{"compound": "Al2ZnGeN4", "space_group": "No. 121", "system": "magnesium substituting for aluminum", "method": "ML-HSE06 hybrid DFT", "remark": "further charges may be stable", "(0/-) defect level above the top of the valence band [eV]": 0.57}
{"compound": "lutetium aluminum nitride (LuAl3N4)", "space_group": "No. 8", "system": "nitrogen vacancy", "method": "ML-DD-RSH-CAM", "remark": "further charges may be stable", "(0/-) defect level above the top of the valence band [eV]": 4.26}
{"compound": "Zn3Mg2SeS4", "space_group": "No. 119", "system": "cobalt substituting for magnesium", "method": "ML-HSE06 hybrid DFT", "remark": "further charges may be stable", "(0/-) defect level above the top of the valence band [eV]": 3.11}
{"compound": "Cd2Sr2Si2Ge2O11", "space_group": "No. 62", "system": "lithium substituting for strontium", "method": "ML-r2SCAN with HSE06 band edges", "remark": "further charges may be stable", "(0/-) defect level above the top of the valence band [eV]": 1.36}
{"compound": "Ti2Tb2O5S2", "space_group": "No. 139", "system": "nitrogen substituting for oxygen", "method": "ML-r2SCAN with HSE06 band edges", "remark": "further charges may be stable; 4f levels left out", "(0/-) defect level above the top of the valence band [eV]": 0.03}
{"compound": "ordered Hg0.25Zn0.75Te", "space_group": "No. 31", "system": "lithium substituting for zinc", "method": "ML-HSE06 hybrid DFT", "remark": "further charges may be stable", "(0/-) defect level above the top of the valence band [eV]": 0.04}
{"compound": "WRb2SiTe3Se", "space_group": "No. 8", "system": "rubidium vacancy", "method": "ML-r2SCAN+rVV10 with HSE06 band edges", "remark": "further charges may be stable", "(0/-) defect level above the top of the valence band [eV]": 0.28}
{"compound": "SiSeS", "space_group": "No. 65", "system": "arsenic substituting for silicon", "method": "ML-r2SCAN+rVV10 with HSE06 band edges", "remark": "further charges may be stable", "(0/-) defect level above the top of the valence band [eV]": 1.64}
{"compound": "ordered In0.125Ga0.875As", "space_group": "No. 216", "system": "magnesium substituting for gallium", "method": "ML-r2SCAN with HSE06 band edges", "remark": "further charges may be stable", "(0/-) defect level above the top of the valence band [eV]": 0.03}
{"compound": "Cu2SiTe3", "space_group": "No. 9", "system": "scandium substituting for silicon", "method": "ML-r2SCAN+rVV10 with HSE06 band edges", "remark": "further charges may be stable", "(0/-) defect level above the top of the valence band [eV]": 0.01}
{"compound": "Cu3PS4", "space_group": "No. 31", "system": "promethium substituting for copper", "method": "ML-HSE06 hybrid DFT", "remark": "further charges may be stable; 4f levels left out", "(0/-) defect level above the top of the valence band [eV]": 1.75}
{"compound": "strontium arsenide (Sr3As4)", "space_group": "No. 43", "system": "carbon substituting for arsenic", "method": "ML-HSE06 hybrid DFT", "remark": "further charges may be stable", "(0/-) defect level above the top of the valence band [eV]": 1.00}